These calculated values have been blurred a little, so none is exact.

According to approximate r²SCAN+rVV10 with HSE06 band edges, the conduction band offset of the top layer with respect to the bottom layer for monolayer HfSSe stacked on monolayer InSe equals -0.6 eV.
For an As_N-Vac_Ga pair in GaN (remark: As_N–v_Ga can rearrange into a lower defect), approximate r2SCAN gives the lowest energy found at a separation of 3.73 Å relative to the nearest-neighbor pair (charge state -3) as about 1.83 eV.
Q: What is the approximate HSE06 binding energy for neutral defects (energy cost of separating the pair) for C on Al's site next to C on O's site in α-Al2O3 (R-3c) (remark: a level of C_Al–C_O may be missing)? A: about 5.1 eV.
Question: For La migration by the interstitial mechanism in MoS2 (P63/mmc, bulk 2H, charge +3) (remark: r2SCAN's barrier changed by -0.38 eV from the smaller supercell to the larger, so it may not be converged in the cell's size), what is the ΔE_m for migration in the (0 0 1) plane in approximate r2SCAN? Answer: about 1.5 eV.
Method: approximate r2SCAN; property: unrelaxed work of separation; structure: amorphous Al2O3 with a crystalline MoZn metal gate, with 2 O/nm² at the interface (remark: a learned potential made the glass); value: 1.30 J m⁻².
With exchange and correlation described by approximate HSE06, the change in band lineup (Al0.25Ga0.75N minus GaN) for manganese substituted for aluminum or gallium at the interface between Al0.25Ga0.75N and the GaN(0001) substrate (2.85×10¹⁴/cm²) is about 0.1 eV.
For the metastable (7+/8+) thermodynamic transition level above the valence band edge of a S_O-W_Hf pair in monoclinic HfO2 (P21/c) (remark: S_O–W_Hf(+8) may not be converged; the host may rearrange around S_O–W_Hf(+8); a level of S_O–W_Hf may be missing), approximate HSE06 yields about 1.6 eV.
If approximate r²SCAN with hybrid band edges is used for amorphous Al1O1.29N0.14 on InGaAs2 (remark: a learned potential made the glass; this method failed its lab check), the resulting conduction band offset (CBO, the insulator minus the semiconductor) is 2.65 eV.
With the approximate r²SCAN+rVV10 with HSE06 band edges functional, the valence band offset of the film with respect to the substrate for cubic Cs2TeCl6(110) on cubic PbSe(110) works out to -2.45 eV.
Entry for h-BN monolayer supported on Td-WTe2: approximate r²SCAN+rVV10 unrelaxed work of separation W_sep = 0.64 J m⁻².
Method: approximate r²SCAN with HSE06 band edges; property: electron barrier height; structure: the SiGe(001)–MoIr interface (remark: this method failed its lab check); value: 0.93 eV.
For zinc substituted for aluminum or gallium at the interface between Al0.25Ga0.75As and the GaAs(001) substrate (1.56×10¹⁴/cm²), we find the approximate HSE06 segregation energy from bulk Al0.25Ga0.75As to be -0.09 eV.
Modelling a Ba_Hf-Sn_Hf pair in monoclinic HfO2 (P21/c) with approximate HSE06, one finds that the metastable (3-/2-) thermodynamic transition level above the valence band edge is about 5.2 eV.
The table lists the approximate HSE06 binding energy for (C_Si–Ga_Si) (q = 0) formed from C_Si (q = 0) + Ga_Si (q = 0) (energy cost of separating the pair) for a C_Si-Ga_Si pair in 4H-SiC (P63mc) as about 0.5 eV.
The table lists the approximate r²SCAN+rVV10 with HSE06 band edges conduction band offset of the top layer with respect to the bottom layer for monolayer PbFI stacked on monolayer In2Se3-oct as 1.13 eV.
With the approximate r²SCAN+rVV10 with HSE06 band edges functional, the conduction band offset of the top layer with respect to the bottom layer for monolayer MoSi2N4 stacked on monolayer GeS works out to -0.79 eV.
Evaluating the conduction band offset of In0.5Ga0.5P with respect to GaAs for the interface of In0.5Ga0.5P on GaAs(001) with approximate HSE06 gives 0.2 eV.
